# Neural-network predictions for real and hypothetical materials

ML-r2SCAN+rVV10 gives CoSi2(110) (fluorite structure) with a Sr(111) overlayer (remark: this method failed a lab check) a contact angle of 0 degrees.

ML-r2SCAN+rVV10 predicts that AlN(11−20) (wurtzite structure) with a Mg(0001) overlayer (remark: this method failed a lab check) has a contact angle of 38 degrees.

ML-r2SCAN+rVV10 gives Ti2N(110) (anti-rutile structure) with a Co(0001) overlayer (remark: this method failed a lab check) a contact angle of 65 degrees.

ML-r2SCAN+rVV10 predicts that B-terminated ZrB2(0001) (aluminium diboride structure) with a Ta(110) overlayer (remark: this method failed a lab check) has a contact angle of 4 degrees.

ML-r2SCAN+rVV10 predicts that Tl(0001) on TiSi(001) (FeB structure) (remark: this method failed a lab check) has a contact angle of 1 degrees.

ML-r2SCAN+rVV10 gives Nb-terminated NbB2(0001) (aluminium diboride structure) with a RuAl(110) overlayer (remark: this method failed a lab check) a contact angle of 22 degrees.

ML-r2SCAN+rVV10 predicts that GeO2(110) (rutile structure) with a NiAl(110) overlayer (remark: this method failed a lab check) has a contact angle of 109 degrees.

ML-r2SCAN+rVV10 gives InTaO4(010) (wolframite structure) with a CuZn(110) overlayer (remark: this method failed a lab check) a contact angle of 106 degrees.

ML-r2SCAN+rVV10 gives La2SiO5(100) (X1 oxyorthosilicate structure) with an Ir(111) overlayer (remark: this method failed a lab check) a contact angle of 128 degrees.

ML-r2SCAN+rVV10 predicts that Zn(0001) on B-ended Mo2B(001) (CuAl2 structure) (remark: this method failed a lab check) has a contact angle of 0 degrees.

ML-r2SCAN+rVV10 gives HfGeO4(112) (scheelite structure) with an AgMg(110) overlayer (remark: this method failed a lab check) a contact angle of 21 degrees.

ML-r2SCAN+rVV10 gives Pt(111) on Ta2C(01−12) (anti-CdI2 structure) (remark: this method failed a lab check) a contact angle of 1 degrees.

ML-r2SCAN+rVV10 gives TaSi2(0001) (C40 structure) with an Ir(111) overlayer (remark: this method failed a lab check) a contact angle of 27 degrees.

ML-r2SCAN+rVV10 predicts that TiSi2(111) (C54 structure) with a TiN(001) overlayer (remark: this method failed a lab check) has a contact angle of 98 degrees.

ML-r2SCAN+rVV10 gives TiAl(101) on Co-ended CoSi(111) (FeSi structure) (remark: this method failed a lab check) a contact angle of 37 degrees.

ML-r2SCAN+rVV10 gives CuPd(110) on TiSi(210) (FeB structure) (remark: this method failed a lab check) a contact angle of 37 degrees.